Predictions of a model fitted to DFT for known or invented materials

formula	symmetry	method	result
LaIr2	Fd-3m	ML-r2SCAN meta-GGA	elastic anisotropy (universal index) 0.201
tetragonal Y₂Ni₃PdGa₄	No. 115	ML-r2SCAN meta-GGA	interband ε2 averaged over 800–2500 nm 39.0